Output of a DFT surrogate for real and hypothetical materials (not first-principles results):

formula, functional, remark, Schottky barrier Φ_p [eV]
Fm-3m Co(110) on Fm-3m SnTe(100), ML-r2SCAN+rVV10 with HSE06 band edges, this method failed a lab check, -0.10
tetragonal NbP(001)/cubic SrTiO3(100) interface, ML-r2SCAN+rVV10 with HSE06 band edges, this method failed a lab check, 3.04
Fm-3m Co2FeAl(100) on P21/c As2Se3(010), ML-r2SCAN+rVV10 with HSE06 band edges, this method failed a lab check, 0.67
cubic NiAl(110)/orthorhombic RuSb2(110) interface, ML-r2SCAN+rVV10 with HSE06 band edges, this method failed a lab check, 0.60
orthorhombic Pd3B(001)/orthorhombic SrCaGe(001) interface, ML-r2SCAN+rVV10 with HSE06 band edges, this method failed a lab check, 0.15
cubic LaPb3(100)/rhombohedral Al2O3(01-12) interface, ML-r2SCAN+rVV10 with HSE06 band edges, this method failed a lab check, 4.99
Pm-3m RuAl(100) on P-3m1 CaZn2As2(10-11), ML-r2SCAN+rVV10 with HSE06 band edges, this method failed a lab check, 0.55
hexagonal WC(10-10)/rhombohedral BaSnF6(10-10) interface, ML-r2SCAN+rVV10 with HSE06 band edges, this method failed a lab check, 5.49
P4/mmm FePt(101) on Pnnm RuP2(101), ML-r2SCAN+rVV10 with HSE06 band edges, this method failed a lab check, 0.65
cubic Fe(110)/orthorhombic KNbO3(010) interface, ML-r2SCAN+rVV10 with HSE06 band edges, this method failed a lab check, 3.39
cubic Pd(111)/orthorhombic PbBi2S4(001) interface, ML-r2SCAN+rVV10 with HSE06 band edges, this method failed a lab check, 1.27
Pm-3m TbMg(110) on Fm-3m LiBr(100), ML-r2SCAN+rVV10 with HSE06 band edges, this method failed a lab check; 4f levels left out, 4.31